melt-quenched amorphous Ge₁₁S₅₄Te₃₅ by ML-r2SCAN with HSE06's shift (remark: a learned potential made the glass; this method failed a lab check) → predicted Tauc-plot optical bandgap 0.99 eV
amorphous Ni oxynitride with 31% N by ML-r2SCAN with HSE06's shift (remark: a learned potential made the glass; this method failed a lab check) → predicted Tauc-plot optical bandgap 3.03 eV
melt-quenched amorphous As₃₃S₇Si₉Te₅₁ by ML-r2SCAN with HSE06's shift (remark: a learned potential made the glass; this method failed a lab check) → predicted Tauc-plot optical bandgap 0.84 eV
amorphous La/Te-doped SiO₂ (10 cation % La and 5 cation % Te) by ML-r2SCAN with HSE06's shift (remark: a learned potential made the glass; this method failed a lab check) → predicted Tauc-plot optical bandgap 5.81 eV
melt-quenched amorphous Ga₃₃Se₅Te₆₂ by ML-r2SCAN with HSE06's shift (remark: a learned potential made the glass; this method failed a lab check) → predicted Tauc-plot optical bandgap 0.83 eV
melt-quenched amorphous Ti₀.₅₅Si₀.₄₅O₂ by ML-r2SCAN with HSE06's shift (remark: a learned potential made the glass; this method failed a lab check) → predicted Tauc-plot optical bandgap 4.44 eV
melt-quenched amorphous Na₅S₂₄Se₇₁ by ML-r2SCAN with HSE06's shift (remark: a learned potential made the glass; this method failed a lab check) → predicted Tauc-plot optical bandgap 1.57 eV
amorphous Hf61In39 oxide by ML-r2SCAN with HSE06's shift (remark: a learned potential made the glass; this method failed a lab check) → predicted Tauc-plot optical bandgap 3.99 eV
melt-quenched amorphous Hf₀.₆Si₀.₂₁Zr₀.₁Ba₀.₀₉O₁.₉₁ by ML-r2SCAN with HSE06's shift (remark: a learned potential made the glass; this method failed a lab check) → predicted Tauc-plot optical bandgap 5.59 eV
melt-quenched amorphous Ta₀.₅₂La₀.₂₈Hf₀.₂O₂.₁₂ by ML-r2SCAN with HSE06's shift (remark: a learned potential made the glass; this method failed a lab check) → predicted Tauc-plot optical bandgap 4.95 eV
amorphous Ge53Y21Te26 by ML-r2SCAN with HSE06's shift (remark: a learned potential made the glass; this method failed a lab check) → predicted Tauc-plot optical bandgap 0.97 eV
amorphous B50Mg23Hf14Si13 oxide by ML-r2SCAN with HSE06's shift (remark: a learned potential made the glass; this method failed a lab check) → predicted Tauc-plot optical bandgap 6.46 eV